Properties predicted by machine learning for possibly hypothetical materials (not simulated directly):

According to ML-r2SCAN with HSE06 band edges, the interface between RuGa and Ge(001) (remark: this method failed a lab check) has an n-type SBH of 0.65 eV.